Output of a DFT surrogate:

an ML model of an optimally tuned hybrid with spin-orbit coupling predicts that In2Ga2Si6S15O3 in P4_2/nmc, no. 137 has a predicted band gap of 4.36 eV.
ML-HSE06 gives LiMg6ScO8 in Fm-3m a predicted band gap of 6.78 eV.
ML-HSE06 predicts that BaSr3Ga2Nb2O12 in P4/nmm, no. 129 has a predicted band gap of 4.68 eV.
ML-HSE06 gives C5H9N2O4P in P2_1, no. 4 a predicted band gap of 5.24 eV.
ML-HSE06+D3 predicts that Tl3In2Cu3Po3Se12 in P2_1/c, no. 14 has a predicted band gap of 1.14 eV.
ML-HSE06 predicts that MgMo2O2(HfO3) in Pbam, no. 55 has a predicted band gap of 2.13 eV.
an ML model of an optimally tuned hybrid with spin-orbit coupling gives CuHgVO4 in Cmcm, no. 63 a predicted band gap of 2.09 eV.
ML-HSE06 gives Ra3Pb2WF18 in P63 a predicted band gap of 2.64 eV.
ML-HSE06 gives CaNi2Ge2O7 in Fd-3m, no. 227 a predicted band gap of 3.95 eV.
ML-HSE06 gives Ni5Pt4 in I4/mmm a predicted band gap of 0.00 eV.
ML-HSE06 gives MoAs2S in P-3m1, no. 164 a predicted band gap of 0.07 eV.
ML-HSE06 gives C29H33CoFO2P in P1, no. 1 a predicted band gap of 3.88 eV.
ML-HSE06 predicts that Si3As2S3 in P1, no. 1 has a predicted band gap of 2.31 eV.
ML-HSE06 predicts that Sr4Gd2TiNi12Os in P4bm, no. 100 has a predicted band gap of 0.00 eV.
ML-HSE06 gives ordered Ge0.1875Si0.8125 in P1, no. 1 a predicted band gap of 1.11 eV.
ML-HSE06 with spin-orbit coupling predicts that Mg11Al6S8O33 in P1 has a predicted band gap of 4.86 eV.